AsB3Rb4S10Se2 in P-3m1 by ML-r2SCAN+rVV10 => rigidity modulus 8.5 GPa